# Properties predicted by machine learning for materials that may not exist

GaAuSeS (011) surface in I2<sub>1</sub>2<sub>1</sub>2<sub>1</sub>, no. 24, from the bulk band edges | ML-hybrid DFT (HSE06) | conduction band minimum below the vacuum level: 4.20 eV